A fitted model's guesses for possibly hypothetical materials (not calculations)

We ran ML-HSE on a (1 1 0) slab of B2 C2 Ca1 (I4/mcm) (from the bulk band edges) and found that its VBM depth below vacuum is 3.76 eV. We ran ML-r²SCAN on an isolated Ag solute atom in zirconium (Zr) (P6₃/mmc) and found that its ΔH_sol (elemental solute reference) is 0.29 eV. We ran ML-r²SCAN on glassy (HfO₂)₀.₉₀₇(Nb₂O₅)₀.₀₉₃ (remark: a learned potential made the glass) and found that its ε(0) is 20.1. We ran ML-r2SCAN+rVV10 on the cubic GaSb(110)/cubic YNiBi(110) interface (remark: this method failed a lab check) and found that its separation work is 1.73 J m-2. We ran an ML model of a dielectric-dependent hybrid with spin–orbit coupling on the PbHfO₃/LaAlₓIn₁₋ₓO₃ (x = 0.75) heterojunction on a (001) AgNbO₃ substrate (remark: this method failed a lab check) and found that its conduction-band offset (LaAl₀.₇₅In₀.₂₅O₃ minus PbHfO₃) is 2.19 eV. When Sr on the S site (SrS) in Cs1 In1 S3 Sr1 (Cmcm) is calculated with ML-HSE (remark: further charges may be stable), the charge-state transition level (0/-) referenced to the VBM is 2.78 eV. We ran ML-r2SCAN+rVV10, quasi-harmonic to first order on Mg2 S4 Sr1 Zn1 (I4̄2m) and found that its average linear CTE at 300 K (r2SCAN) is 9.5 10⁻⁶/K. When BaInGaTe4 (P4/nbm) is calculated with ML-r2SCAN+rVV10, the shear modulus G is 14.6 GPa. We ran ML-r2SCAN with HSE06's shift on amorphous C55Nb45 oxynitride with 39% N (remark: a learned potential made the glass; this method failed a lab check) and found that its predicted Eg (Tauc) is 3.17 eV. We ran ML-r²SCAN on a (112̄2) slab of Lu5 P1 Si3 (P6₃/mcm) and found that its work function Φ is 3.54 eV. We ran ML-r2SCAN with hybrid band edges on a-Si₂Ta₂O₉/1L-MoTe₂ (remark: a learned potential made the glass; this method failed a lab check) and found that its conduction-band offset (Si₂Ta₂O₉ minus MoTe₂) is 0.72 eV. When rhombohedral ZnCO₃(101̄4) with a cubic Ag(100) overlayer is calculated with ML-r2SCAN+rVV10 with HSE06 band edges (remark: this method failed a lab check), the n-type barrier height is 2.11 eV. When the β-(AlₓIn₁₋ₓ)₂O₃ (x = 0.75)/β-(InₓGa₁₋ₓ)₂O₃ (x = 0.125) heterojunction on a (2̄01) β-Al₂O₃ substrate is calculated with an ML model of a dielectric-dependent hybrid with spin–orbit coupling (remark: this method failed a lab check), the conduction-band offset (β-In₀.₂₅Ga₁.₇₅O₃ minus β-Al₁.₅In₀.₅O₃) is -1.04 eV. When Hf2Pd2AlSb (I-42d) is calculated with ML-r²SCAN (remark: without LO-TO splitting), the top zone-centre optical mode is 291 1/cm. When the (0001) surface of NiOs2 (P-3m1) is calculated with an ML model of the study of adsorption in HSE06 (starting from r2SCAN's structures), the Ead of Cl using HSE06 is -1.11 eV. When La6Ge5Zn (Immm) is calculated with ML-r²SCAN, the shear modulus G is 32.5 GPa.